| crystal | space group | case | method | surface energy per unit area [J/m²] |
|---|---|---|---|---|
| HoLaAu | P-62m, no. 189 | (10-10) surface plane | ML-r²SCAN | 1.02 |